Machine-learning estimates, not calculations

| compound | space group | case | method | binding energy (positive if they attract) (Mn_i(+4) + N_i(+2) → Mn_i–N_i(+6)) [eV] |
|---|---|---|---|---|
| o-HfO2 | Pca21 | extra Mn atom between lattice sites immediately neighbouring the N_i defect | ML-predicted HSE06 | -1.07 |